A fitted model's guesses for known or invented materials:

Crystal & Symmetry & Functional & Electron effective mass m$_{n}$* (density of states) [m0] \\
\hline
Ba4CuNb3O12 & Im-3m & ML-r²SCAN & 3.4 \\